# ML estimates for materials that may not exist (not simulated directly)

We ran ML-r2SCAN+U and HSE06 on F7K2Mn2Rb [No. 139] and found that its ion-clamped dielectric constant is 2.1.